Estimated by a model fitted to DFT

| Compound | Method | Remark | Result |
|---|---|---|---|
| film of cubic CaO(100) on tetragonal CdAs<sub>2</sub>(100) | ML-r2SCAN+rVV10 | - | work of separation per unit area 0.55 J/m² |
| film of fcc Cu(100) on tetragonal AgGaS<sub>2</sub>(103) | ML-r2SCAN+rVV10 | this method failed a lab check: work of separation | work of separation per unit area 1.75 J/m² |
| film of tetragonal Y<sub>2</sub>BiO<sub>2</sub>(101) on TiO<sub>2</sub>(100) [P4<sub>2</sub>/mnm] | ML-r2SCAN+rVV10 | this method failed a lab check: work of separation | work of separation per unit area 1.64 J/m² |
| Pb(001) on TiSi(001) (FeB structure) | ML-r2SCAN+rVV10 | this method has passed no lab check, and failed one on pairs that react | interface separation energy 1.35 J/m² |
| F-43m HfPdSn(110) on Fd-3m Bi2Sn2O7(110) | ML-r2SCAN+rVV10 | - | work of separation per unit area 1.71 J/m² |
| Pm-3m TbHg(110) on Pmmn Ag3Sn(001) | ML-r2SCAN+rVV10 | - | work of separation per unit area 1.84 J/m² |
| film of C15 NdMg<sub>2</sub>(100) on zircon-type HfSiO<sub>4</sub>(110) | ML-r2SCAN+rVV10 | this method failed a lab check: work of separation | work of separation per unit area 1.35 J/m² |
| Pbam Ru5Si3(010) on P63/mmc CuS(0001) | ML-r2SCAN+rVV10 | - | work of separation per unit area 2.13 J/m² |
| TiAl(101)/scheelite-type CaWO<sub>4</sub>(112) stack | ML-r2SCAN+rVV10 | this method failed a lab check: a work of adhesion's change between two substrates | interface separation energy 1.46 J/m² |
| Pm-3m ScAl3(110) on P21/m TaSe3(001) | ML-r2SCAN+rVV10 | - | work of separation per unit area 1.55 J/m² |
| film of tetragonal WSi<sub>2</sub>(101) on orthorhombic CuTe(001) | ML-r2SCAN+rVV10 | - | work of separation per unit area 0.4 J/m² |
| Pm-3m MgAu(100) on P63/mmc WS2(0001) | ML-r2SCAN+rVV10 | this method failed a lab check: work of separation | work of separation per unit area 1.02 J/m² |
| film of hexagonal Hf<sub>5</sub>Ge<sub>3</sub>(10-10) on cubic LaH<sub>2</sub>(110) | ML-r2SCAN+rVV10 | - | work of separation per unit area 1.89 J/m² |
| film of rock-salt PaAs(100) on monoclinic Pt<sub>3</sub>Si(11-1) | ML-r2SCAN+rVV10 | - | work of separation per unit area 2.88 J/m² |
| Pt(111)/rutile-type ZnF<sub>2</sub>(110) stack | ML-r2SCAN+rVV10 | this method failed a lab check: a work of adhesion's change between two substrates | interface separation energy 0.64 J/m² |
| film of cubic LaSe(100) on β′-NbRu(101) | ML-r2SCAN+rVV10 | - | work of separation per unit area 1.97 J/m² |